Surrogate-model predictions

estimated r2SCAN+rVV10 run on film of pyrite-type PtAs2(100) on rock-salt MgO(100) finished: work per unit area to separate the interface into two free surfaces = 0.56 J m-2
estimated r2SCAN+rVV10 run on film of tetragonal V3B2(110) on monoclinic ScNbO4(110) (remark: this method failed a lab check: work of separation) finished: work per unit area to separate the interface into two free surfaces = 2.73 J m-2
estimated r2SCAN+rVV10 run on film of monoclinic CoGe(001) on antifluorite Ir2P(100) finished: work per unit area to separate the interface into two free surfaces = 4.41 J m-2
estimated r2SCAN+rVV10 run on film of hexagonal TiB2(0001) on trigonal HfS2(0001) (remark: this method failed a lab check: work of separation) finished: work per unit area to separate the interface into two free surfaces = 2.55 J m-2
estimated r2SCAN+rVV10 run on interface between Ir(111) and Al2SiO5(001) (andalusite structure) (remark: this method failed a lab check: a work of adhesion's change between two substrates) finished: reversible work per unit area to separate the interface into two free surfaces = 1.11 J m-2
estimated r2SCAN+rVV10 run on P4/mbm Nb3Si2(110) on Pnma Ni2Ge(100) finished: work per unit area to separate the interface into two free surfaces = 3.76 J m-2
estimated r2SCAN+rVV10 run on film of TiSi2(021) [Cmcm] on cubic SrTiO3(110) (remark: this method failed a lab check: work of separation) finished: work per unit area to separate the interface into two free surfaces = 1.32 J m-2
estimated r2SCAN+rVV10 run on film of hexagonal Pd2Si(11-21) on rhombohedral Sr3P2O8(0001) (remark: this method failed a lab check: work of separation) finished: work per unit area to separate the interface into two free surfaces = 0.74 J m-2
estimated r2SCAN+rVV10 run on film of hexagonal YGa2(0001) on trigonal BiPO4(10-10) (remark: this method failed a lab check: work of separation) finished: work per unit area to separate the interface into two free surfaces = 2.53 J m-2
estimated r2SCAN+rVV10 run on film of pyrite-type PtAs2(110) on orthorhombic NiFe2O4(100) [spinel (110)] finished: work per unit area to separate the interface into two free surfaces = 1.45 J m-2
estimated r2SCAN+rVV10 run on film of orthorhombic ScGe(010) on orthorhombic RuB2(100) finished: work per unit area to separate the interface into two free surfaces = 2.63 J m-2
estimated r2SCAN+rVV10 run on film of α-Pt2Si(101) on CsCl-type HoHg(110) finished: work per unit area to separate the interface into two free surfaces = 3.03 J m-2
estimated r2SCAN+rVV10 run on film of orthorhombic AlO2H(100) on tetragonal KInTe2(110) finished: work per unit area to separate the interface into two free surfaces = 0.36 J m-2
estimated r2SCAN+rVV10 run on film of rhombohedral RbLuSe2(0001) on hexagonal CdS(11-20) finished: work per unit area to separate the interface into two free surfaces = 0.35 J m-2
estimated r2SCAN+rVV10 run on film of tetragonal Ti5Te4(100) on TaN(11-20) [P-6m2] finished: work per unit area to separate the interface into two free surfaces = 1.56 J m-2
estimated r2SCAN+rVV10 run on Fm-3m LiCl(100) on Pnma NdBO3(101) finished: work per unit area to separate the interface into two free surfaces = 0.63 J m-2